Estimated by a model fitted to DFT

Task: estimate the ML-HSE06 result for the C-on-Ge substitution in the first coordination shell of P at a site normally held by Ge in zinc-blende SiGe (F-43m) (an ordered alloy).
Answer: complex binding energy with E_F at the valence band's top -0.13 eV